Estimates, from a fitted model

# ML-estimated static dielectric constant; ML-estimated melting temperature [K]; ML-estimated θ_D [K]
AlScCa4B4O13 | 10 1600 630
Ca3Zn1.55Ni0.45O6 | 12 1700 490
Nb0.83Ta0.17BO4 | 17 1700 750
Ba2Si2NiO7 (space group P-42_1m) | 9 2000 430
AlFe2F9 | 7.0 990 450
SrCN3 | 8 1100 350
Ga4Sr3O9 (space group P-1) | 10 1800 370
Ba3O4 (space group P4_2/mbc) | 19 1600 260
BaPt(VO4)2 (space group C2/m) | 11 1500 300
Sr3As2O8 | 15 1900 390
LaBa2AsO6 | 20 2000 380
Yb4CsF13 | 9 1400 290
TaHfCeO6 | 29 2300 400
MoGd2Fe2O10P4 | 12 1500 410
Sc2FeSe4 | 14 1600 260
Mo4CoGd2O12 (space group P2_1/c) | 16 1700 430
NdLuO3 | 24 2500 400
LaSr4B3O10 | 11 1800 400
GeBi4Se8 | 80 940 170
FeLi2As4O12 (space group P2_1/c) | 8 1100 440
zirconium(IV) iodide | 6.9 710 110
BaV2F12 | 6.2 530 250
Ba0.05Sr4.95Nb2Ta2O15 | 36 2000 410
GdGa3O6 | 13 1900 470
LiH4As3O5Se | 7.9 530 260
Na2BaSiO4 (space group P6_3cm) | 10 1600 400
Ta4Ca5O15 | 36 2100 450
BaMn2O8 (space group C2/m) | 11 800 270
PdBr | 10 760 160
FeY2O4 | 14 2100 450
diiron triselenide | 16 1000 210
indium(III) molybdate | 6.5 1200 270